Machine-learning estimates, not calculations

Q: What does estimated r2SCAN+rVV10 give for the CsCl-type YAg(100)/TiSi2(021) (Cmcm) interface?
A: The work of separation is 3.12 J/m².

Task: estimate the estimated r2SCAN+rVV10 result for the cubic Fe(100)/cubic CsH(100) interface (remark: this method failed a lab check: work of separation).
Answer: work of separation 0.75 J/m²

Q: What does estimated r2SCAN+rVV10 give for Pbca HfO2(010) on Fm-3m Cs2PtCl6(100)?
A: The work of separation is 0.22 J/m².

Q: What does estimated r2SCAN+rVV10 give for the orthorhombic Nb2C(011)/columbite-type CaNb2O6(100) interface (remark: this method failed a lab check: work of separation)?
A: The work of separation is 1.37 J/m².